Estimates, from a fitted model

Columns: ML-estimated forbidden gap [eV]; ML-estimated rigidity modulus [GPa]
Cs2SnI0.52Cl5.48, 3.44, 5.7
TbAg3Te3, 0.60, 16.4
monoclinic ZnN0.2Cl1.8O6 [P21], 5.92, 11.8
Ba7Mg6Cd2As10, 1.26, 27.1
Nb0.0023Ti0.9977O2, 3.19, 106
orthorhombic K0.96Na0.04Ga2Cl7 [Pna21], 5.66, 5.8
Pb0.2Ba0.8O, 3.12, 34.1
CdGdLu3S8Sn, 2.11, 29.8
Hg3PSe4Cl, 2.29, 12.8
GaZn2SbO6 [P-1], 3.72, 73
Cs2Te0.92S0.08, 3.24, 5.3
Pb0.1Sn0.9I2, 2.24, 8.0
K3Y0.98Ce0.02P2O8, 7.61, 30.7
Ba0.3Sr2.7BiP3O12, 3.99, 38.9
Ga6GeTe10, 1.03, 15.9
Pb0.75Sr0.25S, 1.34, 29.3